Estimated by a model fitted to DFT

- SnO, Cu atom at an interstitial site carrying total charge +2, tetragonal: ML-r2SCAN kinetic barrier to long-range diffusion 0.64 eV
- ZnTe, As atom at an interstitial site in the -1 charge state, zinc-blende: estimated r2SCAN long-range migration barrier 0.57 eV
- Si, C on Si moving with a neighbouring V_Si carrying total charge -2, diamond-cubic: surrogate HSE06 energy barrier for diffusion (excluding formation) 2.5 eV
- Y2O3 (Ia-3), Y-site Cd with an adjacent Y vacancy, q = -4, bixbyite: surrogate r2SCAN migration barrier 2.33 eV
- tetragonal ZrO2, Mn_Zr + V_Zr complex [-4]: ML-r2SCAN energy barrier for diffusion (excluding formation) 2.94 eV
- Cu2O, Ta(i) in charge state +3, cuprite: ML-r2SCAN hopping barrier for long-range diffusion 0.98 eV
- 4H-SiC, W interstitial carrying total charge +1: surrogate r2SCAN migration barrier 2.4 eV
- polar orthorhombic HfO2, Ru_i [+1]: ML-predicted r2SCAN migration energy 2.5 eV
- Ta (Im-3m), substitutional Cl on the Ta sublattice diffusing with a Ta vacancy, bcc: ML-r2SCAN migration energy 1.07 eV
- Al2O3 (C2/m), vacancy-mediated Te diffusion, θ-phase, on O's site, paired with a vacancy of O, charge +2: ML-predicted HSE06 migration enthalpy 3.09 eV
- AlN (P63mc), +2 state of interstitially diffusing Ag, wurtzite: ML-estimated r2SCAN migration enthalpy 1.04 eV
- garnet Y3Al5O12, interstitial N with charge +1: estimated r2SCAN energy barrier for diffusion (excluding formation) 1.23 eV
- Sc2O3 (Ia-3), vacancy-mediated beryllium diffusion, bixbyite, on Sc's site, paired with a vacancy of Sc, charge -4: ML-estimated r2SCAN migration energy 1.96 eV
- CaF2, Ge atom at an interstitial site carrying total charge -2, fluorite-type: ML-HSE06 activation energy for migration 1.12 eV
- Ge (Fd-3m), hafnium hopping via vacancies, diamond-cubic, on Ge's site, paired with a vacancy of Ge, charge +1: estimated r2SCAN migration energy 1.83 eV
- GaP, 0 state of Sn atom at an interstitial site, zinc-blende: ML-estimated HSE06 hopping barrier for long-range diffusion 0.89 eV
- AlAs (F-43m), Cu on interstitial sites carrying total charge 0, zinc-blende: ML-estimated HSE06 migration barrier 0.37 eV
- SnO2 (P42/mnm), interstitial Ta diffusion, rutile, charge +2: ML-predicted r2SCAN energy barrier for diffusion (excluding formation) 1.6 eV
- La2O3, Ba_La-V_La pair carrying total charge -4, hexagonal: estimated r2SCAN long-range migration barrier 2.02 eV
- SiO2, Br_int, q = -1, α-quartz: surrogate HSE06 migration enthalpy 0.25 eV
- HfSiO4 (I41/amd), migration of interstitial manganese, zircon-type, charge +1: surrogate r2SCAN diffusion barrier 0.51 eV
- InP, Mo_In–V_In complex carrying total charge 0, zinc-blende: ML-predicted r2SCAN migration barrier 2.02 eV
- BN, Sr on interstitial sites, q = +2, hexagonal: ML-estimated HSE06 migration barrier 0.52 eV
- Ti (P63/mmc), vacancy-mediated C_Ti (V_Ti partner), hcp: ML-r2SCAN diffusion barrier 1.56 eV
- ZnS, interstitial Hf, q = +2, zinc-blende: estimated r2SCAN long-range migration barrier 1.35 eV
- MgO (Fm-3m), interstitial N diffusion, rock-salt, charge +3: ML-r2SCAN migration barrier 1.19 eV
- Si2N2O, diffusing Ga interstitials in charge state -1, orthorhombic: ML-predicted r2SCAN activation energy for migration 0.74 eV
- ZnO, Cr_int [+1], wurtzite: ML-r2SCAN energy barrier for diffusion (excluding formation) 0.67 eV
- zinc-blende BAs, interstitially diffusing Ni with charge +1: ML-predicted r2SCAN hopping barrier for long-range diffusion 1.08 eV
- NiSi2 (Fm-3m), Sr migration by the vacancy mechanism, fluorite-type, on Ni's site, paired with a vacancy of Ni: estimated r2SCAN migration enthalpy 3.39 eV
- LiTaO3, interstitially diffusing Ru in charge state +2, rhombohedral: ML-estimated r2SCAN migration barrier 2.36 eV
- InGaAs2 (P-4m2), migration of interstitial Pd, ordered zinc-blende, charge +1: ML-estimated r2SCAN migration barrier 0.21 eV